Surrogate-model predictions

When interstitial K next to interstitial Ni in monoclinic ZrO2 is calculated with ML-HSE06, the binding energy of the complex formed via K_i(+1) + Ni_i(0) → K_i–Ni_i(+1) is 0.2 eV. When the Bi_Si-Mn_Si complex in 4H-SiC is calculated with ML-predicted HSE06, the association energy for Bi_Si(-1) + Mn_Si(-1) → Bi_Si–Mn_Si(-2) is -0.1 eV. When P on Hf's site next to interstitial Na in monoclinic HfO2 is calculated with surrogate HSE06 (remark: shallow levels aren't counted), the ε(+2/0) − E_V is 3.82 eV. When Pt on interstitial sites with charge +2 in WSe2 (P63/mmc) (bulk 2H) is calculated with estimated HSE06, the migration barrier is 1.24 eV. We ran surrogate HSE06 on a nearest-neighbor pair of a Fe_i interstitial and an extra, interstitial Be atom in silicon and found that its fixed-charge binding energy for Be_i(0) + Fe_i(+1) → Be_i–Fe_i(+1) is 0.75 eV. We ran surrogate HSE06 on a complex of Ca in place of one Al atom and Si on the Al site in theta-Al2O3 (C2/m) and found that its binding energy of the complex formed via Ca_Al(-1) + Si_Al(+1) → Ca_Al–Si_Al(0) is 0.68 eV. We ran ML-predicted HSE06 on the S_O-V_O pair in wurtzite BeO and found that its energy gain upon S_O(0) + v_O(-2) → S_O–v_O(-2) is 1.22 eV. When interstitial lithium paired with an extra, interstitial oxygen atom in beta-Si3N4 is calculated with ML-predicted HSE06, the binding energy of the neutral pair is 4.04 eV.